Machine-learning estimates, not calculations

{"formula": "monoclinic HfO2", "case": "Ta on Hf's site next to Te on O's site", "xc": "ML-predicted HSE06", "fixed-charge binding energy for Ta_Hf(-1) + Te_O(0) → Ta_Hf–Te_O(-1) [eV]": 0.94}
{"formula": "3C-SiC", "sg": "F-43m", "case": "Pt_Si-Fe_i pair", "xc": "ML-estimated HSE06", "pair binding energy (Pt_Si(0) + Fe_i(+2) → Pt_Si–Fe_i(+2)) [eV]": 1.56}